# Estimates from a network trained on simulations for real and hypothetical materials

| crystal | space group | method | predicted band gap [eV] |
|---|---|---|---|
| orthorhombic Rb<sub>2</sub>Se<sub>3</sub>Ti | Cmcm | ML-HSE06 hybrid DFT | 1.65 |